Machine-learning estimates, not calculations

* 3C-silicon carbide (F-43m, No. 216), vacancy–Sc defect pair (V_C–Sc_C): estimated HSE06 E_b (isolated defects minus complex) for (Sc_C-V_C)[1+] from Sc_C[1-] + V_C[2+] 2.55 eV